Formula; Method; Remark; Electron barrier [eV]
TaTe₂(201̄) contact on TiS₃(101̄); ML-r²SCAN+rVV10 with HSE06 band edges; this method failed a lab check; 0.55
Pnnm Pd2B(101) on Cmcm CsCuO(110); ML-r²SCAN+rVV10 with HSE06 band edges; this method failed a lab check; 1.62
NbP(001) contact on Gd₂Sn₂O₇(110); ML-r²SCAN+rVV10 with HSE06 band edges; "this method failed a lab check; 4f levels left out"; 1.05
ZrSi₂(010) contact on Sr₂Si(100); ML-r²SCAN+rVV10 with HSE06 band edges; this method failed a lab check; 0.44
HfSi₂(010) contact on NaH(100); ML-r²SCAN+rVV10 with HSE06 band edges; this method failed a lab check; 1.03
Im-3m Ta(111) on Fm-3m PoO2(111); ML-r²SCAN+rVV10 with HSE06 band edges; this method failed a lab check; -0.19
P-3m1 ZrTe2(0001) on P2/c Lu2WO6(001); ML-r²SCAN+rVV10 with HSE06 band edges; this method failed a lab check; 1.99
Au(110) contact on NaCl(100); ML-r²SCAN+rVV10 with HSE06 band edges; this method failed a lab check; 3.10
WN(101̄0) contact on Cu₂SiS₃(010), fit 2; ML-r²SCAN+rVV10 with HSE06 band edges; this method failed a lab check; 1.67
Nb₃Au(100) contact on Ca₂SnO₄(010); ML-r²SCAN+rVV10 with HSE06 band edges; this method failed a lab check; 0.57
ZrTe₃(001) contact on Nb₂O₅(001); ML-r²SCAN+rVV10 with HSE06 band edges; this method failed a lab check; 0.57
Ta₂Se₃(101̄) contact on AlInAs₂(112) [zincblende (110)]; ML-r²SCAN+rVV10 with HSE06 band edges; this method failed a lab check; 0.79
Nb₅B₆(010) contact on BaSnO₃(110); ML-r²SCAN+rVV10 with HSE06 band edges; this method failed a lab check; -0.65
MgB₂(101̄1) contact on BaTe(100); ML-r²SCAN+rVV10 with HSE06 band edges; this method failed a lab check; 0.27
Ni₅Ge₃(100) contact on NaBr(100); ML-r²SCAN+rVV10 with HSE06 band edges; this method failed a lab check; 2.14
C2/m TaAs2(10-1) on F-43m MgSe(110); ML-r²SCAN+rVV10 with HSE06 band edges; this method failed a lab check; 1.85
P63/mmc V2GaC(0001) on Pnna BiTaO4(010); ML-r²SCAN+rVV10 with HSE06 band edges; this method failed a lab check; 1.22
Cmcm CaTi2O4(001) on I222 Ag2BaSnS4(001); ML-r²SCAN+rVV10 with HSE06 band edges; this method failed a lab check; 0.37
Cu₃Al(001) contact on Ca₂Ge(100); ML-r²SCAN+rVV10 with HSE06 band edges; this method failed a lab check; 0.46
Y₄C₅(100) contact on Ge₃N₄(101̄0); ML-r²SCAN+rVV10 with HSE06 band edges; this method failed a lab check; 1.41
Pd(111) contact on KMgF₃(110); ML-r²SCAN+rVV10 with HSE06 band edges; this method failed a lab check; 3.91
bcc W(110) contact on BaWO₄(001); ML-r²SCAN+rVV10 with HSE06 band edges; this method failed a lab check; 1.63
LaRh₂(110) contact on Sb₂Te₂Se(0001); ML-r²SCAN+rVV10 with HSE06 band edges; this method failed a lab check; -0.07
PdCoO₂(011̄2) contact on PbSe(111); ML-r²SCAN+rVV10 with HSE06 band edges; this method failed a lab check; 0.22